At the ML-vdW-DF3-opt2 level, La2Y2Te2Se3 (P4/mmm, #123) shows a formation enthalpy of -1.81 eV atom⁻¹.
At the ML-HSE06 level, Ca6Al2Ni3O12 (C2/m, #12) shows a formation enthalpy of -2.60 eV atom⁻¹.
At the ML-r²SCAN level, Y6AlGa24Mo (P4/mmm) shows an estimated E_g of 0.00 eV.
According to ML-r²SCAN, Hf3O3N2 (Cmcm, #63) (300 K) has a κ_L (isotopically pure) of 15.8 W m⁻¹ K⁻¹.
According to ML-r²SCAN, Sc3Bi4As (P-6m2, #187) has a bulk modulus of 60 GPa.
At the ML-r²SCAN level, CsLiSi2O5 (P21/c, #14) shows a formation enthalpy of -2.81 eV atom⁻¹.
At the ML-r²SCAN level, CaIrZn2 (Cmcm, #63) shows a formation enthalpy of -0.40 eV atom⁻¹.
At the ML-r²SCAN level, Sr3Ir2Nb2Si4 (Immm, #71) shows a modulus of rigidity of 41.2 GPa.
According to ML-r²SCAN, CaYNi2 (P4/mmm, #123) has an intrinsic resistivity at 300 K of 10.7 μΩ-cm.
According to ML-r²SCAN, BaTaO2N (Cc) has an ε(0) of 52.9.
At the ML-r2SCAN+rVV10 level, MgCoIrS4 (P-1) shows an effective mass of a hole (m*_h) of 1.62 mₑ.
According to ML-r²SCAN, a-GeInZnOx (Ge:In:Zn = 52:36:12) (remark: a learned potential made the glass) has a static k value of 11.4.
At the ML-r²SCAN level, Va_N⁰ in Sc2ThU7N16 (Amm2, #38) (N-rich limit) shows an E_form of 0.86 eV.
According to ML-r²SCAN, BaSn2In3 (P6/mmm) has a r2SCAN plasma frequency of 6.04 eV.
At the ML-r²SCAN level, Ru and Si on each other's sites in SrRuSi (P4/nmm, #129) (charge: 0) shows a total energy change on exchanging the positions of two nearby atoms of 4.06 eV.
At the ML-r²SCAN level, Cu and Ge on each other's sites in copper germanide (Cu3Ge) (Pmmn, #59) (charge: 0) shows a total energy change on exchanging the positions of two nearby atoms of 0.75 eV.